Surrogate-model predictions

1. monoclinic ZrO2, carbon–silicon complex (C_i–Si_Zr): estimated hybrid DFT (HSE06) pairing energy (positive = bound) for neutral pair from neutral constituents 1.95 eV
2. β-Ga2O3, scandium–iron complex (Sc_Ga–Fe_Ga): ML-estimated hybrid DFT (HSE06) pairing energy (positive = bound) for neutral pair from neutral constituents 0.03 eV